{"formula": "rhodium(111)/yttrium orthoaluminate (010) interface", "xc": "ML-r2SCAN+rVV10", "remark": "this method failed a lab check", "separation work [J m-2]": 2.09}
{"formula": "CoAl(110) on IrO2(100) (rutile structure)", "xc": "ML-r2SCAN+rVV10", "remark": "this method failed a lab check", "separation work [J m-2]": 3.65}
{"formula": "ruthenium aluminide (110)/hafnium monosilicide (210) interface", "xc": "ML-r2SCAN+rVV10", "remark": "this method failed a lab check", "separation work [J m-2]": 3.77}
{"formula": "Pt3Sn(111)/Ga-terminated Ti2GaC(0001) interface", "xc": "ML-r2SCAN+rVV10", "remark": "this method failed a lab check", "separation work [J m-2]": 3.19}
{"formula": "aluminum(001)/baddeleyite-type zirconia(001) interface", "xc": "ML-r2SCAN+rVV10", "remark": "this method failed a lab check", "separation work [J m-2]": 1.29}
{"formula": "CuPd(110)/B-terminated zirconium diboride (0001) interface", "xc": "ML-r2SCAN+rVV10", "remark": "this method failed a lab check", "separation work [J m-2]": 4.35}
{"formula": "osmium(0001)/disilicon dinitride oxide (010) interface", "xc": "ML-r2SCAN+rVV10", "remark": "this method failed a lab check", "separation work [J m-2]": 2.44}
{"formula": "iron(110)/Sr-terminated strontium hafnate (010) interface", "xc": "ML-r2SCAN+rVV10", "remark": "this method failed a lab check", "separation work [J m-2]": 1.24}